Estimates, from a fitted model

Columns: ML-estimated static relative permittivity; ML-estimated Debye temperature Θ_D [kelvin]; ML-estimated melting point [K]; ML-estimated formation enthalpy [eV/atom]; ML-estimated atomic volume Ω [Å³]
PbSn0.1Ti0.9O3: 130 311 1400 -2.45 12.88
PbZr0.77Ti0.23O3 [P4mm, no. 99]: 140 327 1500 -2.65 14.07
AlNbO6Ti: 26 705 1900 -3.17 10.67
B2Ba2ClO6Tm: 10 325 1700 -3.24 15.73
Hf0.9Ce0.1O2: 20 445 2400 -3.82 11.75
Ag3B6ClO10: 7.2 436 1100 -2.06 11.10
Ba2Y0.95Gd0.05NbPr0.016O6.032: 43 449 2600 -3.44 15.05
C3Na3O6Pr: 9 365 1100 -1.97 13.35